Approximate values from a learned model for real and hypothetical materials (not calculations).

[ML-r²SCAN] amorphous As81Ta10La9 oxynitride with 27% N (remark: a learned potential made the glass): formation energy per atom (ΔE_f) = -1.68 eV per atom
[ML-r²SCAN] melt-quenched amorphous Y0.36Si0.35Al0.29O1.55N0.08 (remark: a learned potential made the glass): formation energy per atom (ΔE_f) = -3.20 eV per atom
[ML-r2SCAN+D3] amorphous As52Si10S38 (remark: a learned potential made the glass): formation energy per atom (ΔE_f) = -0.14 eV per atom
[ML-r²SCAN] amorphous As90Sr10 oxynitride with 14% N (remark: a learned potential made the glass): formation energy per atom (ΔE_f) = -1.73 eV per atom
[ML-r²SCAN] amorphous Al76Sb18Ti6 oxide (remark: a learned potential made the glass): formation energy per atom (ΔE_f) = -2.86 eV per atom
[ML-r2SCAN+D3] melt-quenched amorphous P22Te37Se41 (at.%) (remark: a learned potential made the glass): formation energy per atom (ΔE_f) = 0.02 eV per atom
[ML-r²SCAN] amorphous Si52Ti34Al14 oxynitride with 8% N (remark: a learned potential made the glass): formation energy per atom (ΔE_f) = -2.80 eV per atom
[ML-r2SCAN+D3] amorphous Ge49Ga7Se36S8 (remark: a learned potential made the glass): formation energy per atom (ΔE_f) = -0.14 eV per atom
[ML-r²SCAN] amorphous Sb81Mg15Al4 oxynitride with 25% N (remark: a learned potential made the glass): formation energy per atom (ΔE_f) = -1.49 eV per atom
[ML-r2SCAN+D3] amorphous As19Ga12Se69 (remark: a learned potential made the glass): formation energy per atom (ΔE_f) = -0.15 eV per atom
[ML-r²SCAN] melt-quenched amorphous (Sc2O3)0.578(Ta2O5)0.147(SiO2)0.276 (remark: a learned potential made the glass): formation energy per atom (ΔE_f) = -3.35 eV per atom
[ML-r²SCAN] amorphous Al63Se30La7 oxide (remark: a learned potential made the glass): formation energy per atom (ΔE_f) = -2.69 eV per atom